Surrogate-model predictions

ferroelectric orthorhombic HfO2, 1NN complex of an extra N atom between lattice sites with one Sc atom in place of a host Hf atom
functional: ML-HSE06
binding energy evaluated at the host's own trapped hole's level: 0.15 eV

wurtzite GaN, substitutional Te on the N site next to one P atom in place of a host N atom
functional: ML-HSE06
remark: shallow levels aren't counted
location of ε(+2/+1) above the valence band edge: 0.54 eV

3C-SiC, Sc on the C sublattice and a vacancy left by a missing C atom side by side
functional: ML-HSE06
energy gain upon Sc_C(-1) + v_C(+1) → Sc_C–v_C(0): 2.52 eV

alpha-Al2O3 (R-3c), magnesium at an aluminum site paired with a C_i interstitial
functional: surrogate HSE06
binding energy (positive if they attract) (Mg_Al(-1) + C_i(-1) → Mg_Al–C_i(-2)): -0.14 eV

monoclinic ZrO2 (P21/c), nearest-neighbor pair of a Nb_Zr substitution and a Nb_Zr substitution
functional: ML-HSE06
remark: shallow levels aren't counted
location of ε(+1/0) above the valence band edge: 3.78 eV

β-Ga2O3, vacancy of Ga next to interstitial Mn
functional: ML-predicted HSE06
complex binding energy for total charge +1: 4.29 eV

BN (F-43m), interstitial Co as a nearest neighbour of one Mg atom in place of a host B atom
functional: ML-estimated HSE06
binding energy (positive if they attract) (Mg_B(-1) + Co_i(0) → Mg_B–Co_i(-1)): 0.83 eV